At the ML-r2SCAN+rVV10 level, CsRb7Pd12Se14O2 (P-1) shows an average electron effective mass of 1.70 m_0.
According to ML-r2SCAN+U+rVV10, triclinic Cr(NH$_{3}$)$_{3}$Cl$_{3}$ (P-1, no. 2) has an average electron effective mass of 7.1 m_0.
At the ML-r2SCAN+rVV10 level, monoclinic Ba$_{3}$AsSb (P2$_{1}$/c, no. 14) shows an average electron effective mass of 0.65 m_0.
According to ML-r2SCAN, tetragonal K$_{2}$PbGeS$_{4}$ (I-42m, no. 121) has an average electron effective mass of 0.64 m_0.
At the ML-r2SCAN level, Tl2PbIn2S5 (Cm) shows an average electron effective mass of 0.38 m_0.
At the ML-r2SCAN level, Bi3VO7 (P-1) shows an average electron effective mass of 2.8 m_0.
According to ML-r2SCAN+rVV10, GaYCs2Cl6 (P3m1) has an average electron effective mass of 1.50 m_0.
At the ML-r2SCAN+rVV10 level, orthorhombic ordered CrFeP$_{2}$Se$_{1.5}$S$_{0.5}$ (Pnma, no. 62) shows an average electron effective mass of 1.91 m_0.
According to ML-r2SCAN+U+rVV10, rhombohedral barium fluorotitanate (R-3m, no. 166) has an average electron effective mass of 13.0 m_0.
According to ML-r2SCAN+rVV10, Ba6TeSe3S2 (R3) has an average electron effective mass of 0.47 m_0.
At the ML-r2SCAN level, triclinic LaY$_{2}$Lu$_{2}$InHgS$_{9}$ (P1, no. 1) shows an average electron effective mass of 0.97 m_0.
At the ML-r2SCAN level, monoclinic gadolinium gallium oxide (Gd$_{24}$Ga$_{8}$O$_{47}$) (Pm, no. 6) shows an average electron effective mass of 1.20 m_0.
At the ML-r2SCAN+rVV10, without spin-orbit coupling, over all directions level, monoclinic diniobium pentoxide (P2$_{1}$/c, no. 14) shows an average electron effective mass of 1.43 m_0.
According to ML-r2SCAN+U, monoclinic potassium rhodium fluoride (KRhF$_{4}$) (C2/c, no. 15) has an average electron effective mass of 3.9 m_0.
According to ML-r2SCAN+rVV10, orthorhombic titanyl fluoride (C222$_{1}$, no. 20) has an average electron effective mass of 3.2 m_0.
At the ML-r2SCAN+rVV10 level, hexagonal CaLiSbTe$_{3}$ (P6$_{3}$mc, no. 186) shows an average electron effective mass of 0.31 m_0.